Properties predicted by machine learning for real and hypothetical materials (not simulated directly):

1. cubic LiSbP2O7 in F-43m: ML-r²SCAN valence-band hole effective mass 3 m_0
2. Lu<sub>3</sub>Mg<sub>5</sub> in Cmcm, (011)-oriented surface: ML-r²SCAN+rVV10 work function Φ 3.5 eV
3. bilayer Y<sub>3</sub>IrS<sub>8</sub>: ML-r²SCAN+rVV10 (remark: this method failed a lab check) work of adhesion (W<sub>ad</sub>) 0.37 J/m²
4. Cd<sub>8</sub>SiSn<sub>7</sub>P<sub>16</sub> in I-42d: ML-HSE06+D3 estimated bandgap energy 1.4 eV